# Machine-learning estimates for materials that may not exist (not first-principles results)

[ML-r2SCAN] Ni3La on amorphous HfO2 (remark: a learned potential made the glass): unrelaxed work of separation = 2.49 J m-2
[ML-r2SCAN] orthorhombic PtLuGe (Pnma): intraband plasma frequency = 4.25 eV
[ML-r2SCAN] trigonal Bi24V7NbMg8 (P-3m1): ΔH_f = -0.08 eV/atom
[ML-HSE06] tetragonal SnAuNi4Ca5Sb4 (I-4): estimated VBM–CBM gap = 0.00 eV
[ML-r2SCAN] Mg2La/Si (100) stack, with interfacial Zr: interfacial energy per unit area (γ_int) = -0.26 J m-2
[ML-r2SCAN] orthorhombic ZrAlLaCaO6 (Pmmm), (101) surface: surface energy σ = 1.48 J m-2
[ML-r²SCAN+rVV10 with HSE06 band edges] Ag(111) on NaTaO3(010) (orthorhombic perovskite structure): n-type Schottky barrier = 0.78 eV
[ML-r²SCAN+rVV10] interface between Pb (001) and calcite-structured MgCO3 (10−14) (remark: this method failed a lab check): interfacial cleavage energy = 0.28 J m-2